Machine-learning estimates, not calculations

{"compound": "R-3m B6P(01-12) on Fd-3m Mg2GeO4(111)", "method": "surrogate r2SCAN+rVV10", "work of separation [J/m²]": 3.52}
{"compound": "TiAl(001) (P4/mmm) on CdF2(111) (Fm-3m)", "method": "surrogate r2SCAN+rVV10", "remark": "this method failed a lab check: work of separation", "work of separation [J/m²]": 2.3}
{"compound": "P-3m1 TiSe2(0001) on P4/nmm AcOBr(001)", "method": "surrogate r2SCAN+rVV10", "remark": "this method failed a lab check: work of separation", "work of separation [J/m²]": 0.27}
{"compound": "CoF2(100) (P42/mnm) on Ge(110) (Fd-3m)", "method": "surrogate r2SCAN+rVV10", "work of separation [J/m²]": 1.07}